Mg₅Na₂O₈ (I4/mmm) was studied in ML-r2SCAN meta-GGA, where its high-frequency dielectric constant equals 2.87.
The (001) surface of InNbO4 (P-1) (from the bulk band edges) was studied in ML-HSE06 hybrid DFT, where its ionization potential equals 8.30 eV.